| crystal | space group | method | bulk modulus [GPa] |
|---|---|---|---|
| MnSi3Ni2As2P | I-43m | ML-r2SCAN meta-GGA | 123 |
| Tl6CoS4 | P1 | ML-r2SCAN meta-GGA | 17.1 |